Machine-learning estimates, not calculations

baddeleyite-type hafnium oxide, complex formed by vanadium in an interstitial position and Mn in an interstitial position
functional: estimated DFT-HSE06
E_bind for Mnᵢ× + vanadiumᵢ× ⇌ (Mnᵢ-vanadiumᵢ)× (positive if bound): 0.76 eV

3C-SiC, N_C-S_C pair
functional: ML-predicted HSE06
remark: shallow levels aren't counted
thermodynamic +3/+2 level above the valence band: 1.77 eV